Machine-learning estimates, not calculations

P-3m1 CaI2(0001) on C2/c ZrMo2O8(20-1) by estimated r2SCAN+rVV10 => work of separation 0.25 J/m²
L21 Co2MnAl(100)/cubic InP(110) by estimated r2SCAN+rVV10 (remark: this method failed a lab check: work of separation) => work of separation 2.41 J/m²
C15 YPt2(110)/tetragonal Sr3Ti2O7(001) by estimated r2SCAN+rVV10 (remark: this method failed a lab check: work of separation) => work of separation 1.7 J/m²
film of Al(001) on La2SiO5(−101) (X1 oxyorthosilicate structure) by estimated r2SCAN+rVV10 (remark: this method failed a lab check: a work of adhesion's change between two substrates) => work of separation 0.94 J/m²